All results below come from a machine-learned surrogate that estimates what the named method would give; none is a calculation or measurement. Some random noise has been added.

Method: ML-estimated hybrid DFT (HSE06); property: binding energy of the complex for neutral pair from neutral constituents (positive = bound); structure: a Bi atom occupying a N lattice site adjacent to a Re atom occupying a B lattice site (Bi_N–Re_B) in boron nitride (F-43m); value: about 1.8 eV.
In ML-estimated hybrid DFT (HSE06), the pair binding energy for neutral pair from neutral constituents (positive if bound) associated with the F–Ag complex (F_Ge–Ag_Ge) in zinc blende Si₀.₅Ge₀.₅ (F4̄3m, no. 216, an ordered alloy) is about 1.70 eV.
Within ML-estimated DFT (r2SCAN), the minimum segregation energy (interface minus semiconductor interior, at the most favourable site) for an extra Al atom between lattice sites at the plane of contact between Hf and Ge (110) (remark: an idealized interface) comes to -2.5 eV.
Note that the ML-estimated hybrid DFT (HSE06) complex binding energy (positive if bound) for neutral defects for the Ni_i-Se_O complex in Si2N2O (disilicon dinitride oxide) (Cmc2_1) is 0.63 eV.
Result for a vacancy decorated with one In and two Ga on adjacent substitutional sites in diamond-cubic Ge (remark: all defects neutral), ML-estimated hybrid DFT (HSE06) level, overall binding energy: about 2.09 eV.
ML-estimated hybrid DFT (HSE06) predicts the capture energy (drop in energy on adding one neutral interstitial to the neutral cluster) for the P2V cluster in α-Ge with Pd at an interstitial site attached to be 3.6 eV.
For a defect pair of S on the As site and B in an interstitial position in CuAu-I ordered In0.5Ga0.5As (alloy with ordered site occupancy), ML-estimated hybrid DFT (HSE06) gives the binding energy (positive if they attract) (between neutral defects) as about 1.07 eV.
The entry for Na (110) on TaN-terminated TaN (0001) (ε-TaN type) with C at a dose of 3.2e14 cm^-2 between them (remark: this method has passed no lab check, and failed one on pairs that react) records the ML-estimated r2SCAN+rVV10 relaxed adhesion energy (work per area to split the interface, minimized over which surface keeps the impurity) as 2.1 J/m^2.
Modelling a substitutional In atom at the interface between HfO$_2$ and Ge (001) (remark: an idealized interface; a learned potential made the glass) with ML-estimated DFT (r2SCAN), one finds that the dopant segregation energy (best interface site relative to the semiconductor interior, negative if the interface is preferred) is -0.7 eV.
Method: ML-estimated r2SCAN+rVV10; property: relaxed work of separation (impurity left on the energetically preferred surface); structure: an interface holding 3.5 atoms of F per square nanometre between Cu (111) and paratellurite-type TeO$_2$ (101) (remark: this method failed a lab check: a work of adhesion's change between two substrates); value: 0.5 J/m^2.
The ML-estimated DFT (r2SCAN) result for the interfacial work of separation of Re (0001)/molybdenum disilicide-type MoSi$_2$ (001) with an amount of C equivalent to 0.68 ML between film and substrate (remark: not checked against measurements) is 2.5 J/m^2.
The entry for interstitial Li trapped by a dopant-vacancy complex of composition AsV in Ge records the ML-estimated hybrid DFT (HSE06) interstitial detachment energy (cost of moving the added interstitial far from the cluster, all species neutral) as 1.5 eV.
Estimated pair binding energy (neutral pair from neutral constituents, positive if bound) for a tantalum interstitial next to a barium substitutional in diamond cubic silicon (ML-estimated hybrid DFT (HSE06)): 2.7 eV.
